Estimates, from a fitted model

For each compound: ML-estimated formation enthalpy [eV/atom]; ML-estimated average atomic volume [Å³]; ML-estimated Debye θ [K]; ML-estimated maximum zone-centre phonon frequency [THz]; ML-estimated polycrystalline shear modulus [GPa]
Ru3Si7 -0.45 13.7 591 14.3 112
MgGa2H8 (P-3m1) 0.00 13.6 275 64.6 7.7
Li2MgF4 -3.5 10.0 582 17.4 37.5
K2LaAgCl6 -2.1 29 180 8.02 9.1
Sn0.96B0.04O2 -2.0 11.7 542 25.5 98
EuBi3 -0.58 31 124 3.27 15.7
MgO3 -1.5 10.4 637 30.7 56
Te5SeO8 -1.0 16.3 229 21.1 21.7